{"compound": "TiAl3 on Si(110), with segregated Mo", "method": "ML-r2SCAN", "interface energy [J/m²]": 0.8}
{"compound": "MgPd/Si(111) interface, with Y segregated at the interface", "method": "ML-r2SCAN", "interface energy [J/m²]": 0.0}
{"compound": "YGe/β-Ga2O3(010) interface", "method": "ML-r2SCAN", "interface energy [J/m²]": -2.0}
{"compound": "Nb3Sn on AlGaN2(000-1)", "method": "ML-r2SCAN", "interface energy [J/m²]": 0.5}
{"compound": "TaMoN/AlN(000-1) interface", "method": "ML-r2SCAN", "interface energy [J/m²]": 0.7}
{"compound": "V2C/Si(110) interface", "method": "ML-r2SCAN", "interface energy [J/m²]": 1.3}
{"compound": "RhGe/O-terminated diamond(111) interface", "method": "ML-r2SCAN", "interface energy [J/m²]": -2.3}
{"compound": "NbH2/diamond(001) interface", "method": "ML-r2SCAN", "interface energy [J/m²]": 3.6}